Neural-network predictions for possibly hypothetical materials (not first-principles results):

Calculations on the point defect O(As) in MgAs2 [I4122] with ML-HSE06 (remark: further charges may be stable) yield a (0/-) defect level above the top of the valence band of 0.72 eV.
With ML-r²SCAN+rVV10 with HSE06 band edges, we obtain for the point defect Mg(Ga) in GaAl2Sb3 [Cc] (remark: further charges may be stable) a (0/-) defect level above the top of the valence band of 0.01 eV.
With ML-HSE06, we obtain for Si on Hf's site in HfO2 [P21/c] (remark: further charges may be stable) a (0/-) defect level above the top of the valence band of 4.61 eV.
With ML-HSE06, we obtain for the point defect Cl(S) in CuSCN [R3m] (remark: further charges may be stable) a (0/-) defect level above the top of the valence band of 0.87 eV.
Calculations on the point defect Cl(O) in LaYO3 [Pnma] with ML-r²SCAN with HSE06 band edges (remark: further charges may be stable) yield a (0/-) defect level above the top of the valence band of 5.46 eV.
Calculations on a vanadium dopant on an As site in LaAs2 [P21/c] with ML-r²SCAN+rVV10 with HSE06 band edges (remark: further charges may be stable) yield a (0/-) defect level above the top of the valence band of 0.23 eV.
Calculations on the point defect V(O) in Sr6MgHf(BO3)6 [R-3] with ML-r²SCAN with HSE06 band edges (remark: further charges may be stable) yield a (0/-) defect level above the top of the valence band of 5.91 eV.
Calculations on the point defect O(i) in BaSrLa4Zr2O12 [I-42m] with ML-r²SCAN+rVV10 with HSE06 band edges (remark: further charges may be stable) yield a (0/-) defect level above the top of the valence band of 1.86 eV.
With ML-r²SCAN with HSE06 band edges, we obtain for Li on Sr's site in Sr3Mg2Cu2As4 [P-3m1] (remark: further charges may be stable) a (0/-) defect level above the top of the valence band of 0.02 eV.
Calculations on the point defect Li(Mg) in Mg2SiSe4 [Pnma] with ML-HSE06 (remark: further charges may be stable) yield a (0/-) defect level above the top of the valence band of 0.30 eV.
With ML-r²SCAN with HSE06 band edges, we obtain for the point defect Al(Zn) in Ca3ZnS4 [P-43m] (remark: further charges may be stable) a (0/-) defect level above the top of the valence band of 3.73 eV.
Calculations on the point defect Ti(Al) in ordered Ga0.75Al0.25As [P-43m] with ML-r²SCAN with HSE06 band edges (remark: further charges may be stable) yield a (0/-) defect level above the top of the valence band of 1.47 eV.
With ML-r²SCAN with HSE06 band edges, we obtain for the point defect Se(Al) in TlAlSe2 [P21] (remark: further charges may be stable) a (0/-) defect level above the top of the valence band of 0.75 eV.
With ML-r²SCAN with HSE06 band edges, we obtain for the point defect In(Cd) in CdSnP2 [I-42d] (remark: further charges may be stable) a (0/-) defect level above the top of the valence band of 1.47 eV.
With ML-r²SCAN with HSE06 band edges, we obtain for the point defect Li(Mg) in Mg2SiO4 [Imma] (remark: further charges may be stable) a (0/-) defect level above the top of the valence band of 1.71 eV.
With ML-HSE06, we obtain for the point defect P(Li) in Li4Zn(PO4)2 [P21/c] (remark: further charges may be stable) a (0/-) defect level above the top of the valence band of 5.30 eV.
Calculations on the point defect N(S) in YPSe3S [P-1] with ML-HSE06 (remark: further charges may be stable) yield a (0/-) defect level above the top of the valence band of 0.80 eV.
Calculations on the point defect N(S) in ZnIn2Se2S2 [P1] with ML-HSE06 (remark: further charges may be stable) yield a (0/-) defect level above the top of the valence band of 1.14 eV.
Calculations on the point defect Mg(Y) in YF3 [P-3c1] with ML-HSE06 (remark: further charges may be stable) yield a (0/-) defect level above the top of the valence band of 1.31 eV.
With ML-r²SCAN with HSE06 band edges, we obtain for Sn vacancy in Na2ZnSnS4 [P63] (remark: further charges may be stable) a (0/-) defect level above the top of the valence band of 2.18 eV.
Calculations on the point defect As(Si) in MgSiAs2 [I-42d] with ML-HSE06 (remark: further charges may be stable) yield a (0/-) defect level above the top of the valence band of 1.62 eV.
Calculations on Mg on Zn's site in LaMgScZn2Se6 [P1] with ML-HSE06 (remark: further charges may be stable) yield a (0/-) defect level above the top of the valence band of 2.45 eV.
With ML-r²SCAN with HSE06 band edges, we obtain for W on Ga's site in Ga2O3 [C2/m] (remark: further charges may be stable) a (0/-) defect level above the top of the valence band of 4.28 eV.
With ML-r²SCAN with HSE06 band edges, we obtain for the point defect N(Ge) in Cr2TiGeSe6 [Fdd2] (remark: further charges may be stable) a (0/-) defect level above the top of the valence band of 0.29 eV.